Values estimated by a neural network for materials that may not exist

formula & space group & functional & imaginary dielectric function ε$_{2}$ (interband only) at 1 eV \\
\hline
TaW$_{2}$ & Cmcm & ML-DFT (r2SCAN) & 34.3 \\
Y2IrGaC & P-6m2 & ML-DFT (r2SCAN) & 23.9 \\
AgCu$_{3}$Mn$_{4}$O$_{12}$ & Im-3 & ML-r2SCAN+U & 2.22 \\
Nb$_{6}$MoRh & I4/mmm & ML-DFT (r2SCAN) & 62 \\
Mg$_{2}$Pt$_{4}$In$_{3}$ & Cmce & ML-DFT (r2SCAN) & 44.0 \\
Ho$_{2}$SiPRu$_{2}$ & I-43m & ML-DFT (r2SCAN) & 21.8 \\
LaFe6Ni6 & Immm & ML-DFT (r2SCAN) & 41.1 \\
Ni3RhB2 & C2/m & ML-DFT (r2SCAN) & 36.4 \\